Estimated by a model fitted to DFT

compound; theory; remark; work of interfacial separation [J/m^2]
P63mc MoN(10-10) on Pm-3m ScPt(111); ML-estimated r²SCAN+rVV10; -; 2.89
cubic Fe(111) on a TiSi₂(010) (Cmcm) substrate; ML-estimated r²SCAN+rVV10; -; 4.66
tetragonal ZrAl₃(001) on a cubic Ta(111) substrate; ML-estimated r²SCAN+rVV10; -; 3.67
tetragonal RuO₂(101) on an orthorhombic Pd₃Te₂(021) substrate; ML-estimated r²SCAN+rVV10; -; 1.22
cubic Ag(100) on a tetragonal AlInP₂(100) [zincblende (110)] substrate; ML-estimated r²SCAN+rVV10; this method failed a lab check: work of separation; 1.25
cubic Ag(100) on an orthorhombic YSi(010) substrate; ML-estimated r²SCAN+rVV10; -; 1.82
hexagonal WB₂(0001) on a tetragonal CrO₂(101) substrate; ML-estimated r²SCAN+rVV10; -; 4.2
orthorhombic Nb₂B₃(010) on a hexagonal Co(101̄0) substrate; ML-estimated r²SCAN+rVV10; -; 4.27
orthorhombic FeP₂(101) on an orthorhombic Ca₃Ti₂O₇(100) substrate; ML-estimated r²SCAN+rVV10; -; 1.23
Fm-3m Ir(110) on Fd-3m YPt2(111); ML-estimated r²SCAN+rVV10; -; 4.78
cubic Fe(110) on a tetragonal Pt₂Si(100) substrate; ML-estimated r²SCAN+rVV10; -; 4.48
P-6m2 MoP(10-11) on Fm-3m Al(100); ML-estimated r²SCAN+rVV10; -; 3.14